formula, symmetry, case, functional, result
Sc2Co3Zn, "P6_3/mmc, hexagonal", -, ML-DFT-r2SCAN, "ωp,max 3.6 eV"
CsNaNbBr6, "P-31c, trigonal", -, ML-r²SCAN+rVV10, ab-plane effective electron mass 10 m₀
UPt4Br5, "P-1, triclinic", (011) facet, ML-r²SCAN+rVV10, offset of occupied surface levels above the VB edge 0.15 eV
Ca2Bi3As3O14, R-3m, -, ML-DFT-r2SCAN, specific isochoric heat capacity cv at T = 298 K 0.37 J/(g K)
BeSrMg2O4, "Amm2, orthorhombic", -, ML-r²SCAN and HSE06, sub-gap reflectivity R 0.07
Ba4Mg3Ag2Sn8Pt3, "P3m1, trigonal", -, ML-DFT-r2SCAN, D(EF) 0.42 per eV per atom
Y5Sc4Al, "P4/mmm, tetragonal", -, ML-DFT-r2SCAN, Im ε_inter at ħω = 5 eV 4.4
Sr3NiGe2O8, P-3m1, -, ML-DFT-HSE06, estimated Eg (with SOC) 5.1 eV
TaBe5, "Cmmm, orthorhombic", -, ML-DFT-r2SCAN, solar energy absorption of an opaque layer 42 %
Cd2TiO4, "Fddd, orthorhombic", -, ML-DFT-r2SCAN, ΔE(VB1–VB2) 0.03 eV
As2Te3O11, "P-1, triclinic", (01-1) facet, ML-r²SCAN+rVV10, estimated surface band gap 3.7 eV
Y8Co7Sn7GeRu, P-62m, -, ML-DFT-r2SCAN, atomic volume 20 Å^3/atom